Estimated by a model fitted to DFT

According to estimated r²SCAN+rVV10, a film of tetragonal HfO2(001) on orthorhombic Si2N2O(110) has a work of separation per unit area of 2.79 J m⁻². According to estimated r²SCAN+rVV10, Pm-3m SmRh(110) on F-43m TiNiSn(110) (remark: this method failed a lab check: work of separation) has a work of separation per unit area of 3.03 J m⁻². According to estimated r²SCAN+rVV10, a film of cubic ZnSe(110) on hexagonal CuScO2(10-10) has a work of separation per unit area of 0.38 J m⁻². At the estimated r²SCAN+rVV10 level, a film of cubic Ni(111) on orthorhombic FeAl6(100) shows a work of separation per unit area of 3.63 J m⁻². According to estimated r²SCAN+rVV10, the La(001)–BeO(11−20) interface (remark: this method failed a lab check: a work of adhesion's change between two substrates) has an interface separation energy of 0.86 J m⁻². According to estimated r²SCAN+rVV10, a film of hexagonal Nb3Se4(10-10) on tetragonal WSi2(001) has a work of separation per unit area of 1.98 J m⁻². According to estimated r²SCAN+rVV10, a film of hexagonal Hf(10-10) on cubic HgPo(100) has a work of separation per unit area of 2.83 J m⁻². At the estimated r²SCAN+rVV10 level, P63/m Nb3S4(10-10) on Fm-3m PaN(100) shows a work of separation per unit area of 2.02 J m⁻². At the estimated r²SCAN+rVV10 level, a film of hexagonal WS2(0001) on orthorhombic AlO2H(100) shows a work of separation per unit area of 0.24 J m⁻². According to estimated r²SCAN+rVV10, a film of rhombohedral Ca2PI(0001) on rhombohedral CaPtF6(11-20) has a work of separation per unit area of 1.21 J m⁻². According to estimated r²SCAN+rVV10, a film of cubic VH2(110) on trigonal Ti2O(0001) has a work of separation per unit area of 3.9 J m⁻². According to estimated r²SCAN+rVV10, a film of hexagonal Mo2GaC(0001) on cubic NbIr3(111) has a work of separation per unit area of 5.48 J m⁻². At the estimated r²SCAN+rVV10 level, a film of tetragonal Mo3B2(201) on orthorhombic LaYO3(100) (remark: this method failed a lab check: work of separation) shows a work of separation per unit area of 2.12 J m⁻². According to estimated r²SCAN+rVV10, a film of orthorhombic VB(010) on trigonal La2O2Se(0001) (remark: this method failed a lab check: work of separation) has a work of separation per unit area of 1.84 J m⁻². According to estimated r²SCAN+rVV10, a film of cubic Ge(100) on cubic ThO2(111) has a work of separation per unit area of 0.73 J m⁻². According to estimated r²SCAN+rVV10, a film of orthorhombic Sr2Ge(100) on SiO2(001) (P41212) has a work of separation per unit area of 2.96 J m⁻².